BiLuO3 [P21/c] was studied in ML-DFT (r2SCAN), where its highest LO frequency of the IR-active modes equals 631 cm-1.

Within ML-r²SCAN+U and PBEsol+U, ScSiO3 [P21/c, No. 14] is found to have a highest LO frequency of the IR-active modes of 1066 cm-1.

Within ML-DFT (r2SCAN), KTbTe2 [R-3m, No. 166] is found to have a highest LO frequency of the IR-active modes of 169 cm-1.

Ga2Ge2O7 [Fd-3m, No. 227] was studied in ML-DFT (r2SCAN), where its highest LO frequency of the IR-active modes equals 812 cm-1.